ML estimates (not simulated directly):

With ML-DFT (r2SCAN), we obtain for MoRb2O4 (No. 62) a high-frequency dielectric constant of 2.61.
With ML-DFT (r2SCAN), we obtain for SnAl2MgN4 (No. 36) an electronic dielectric permittivity εel (r2SCAN meta-GGA) of 4.84.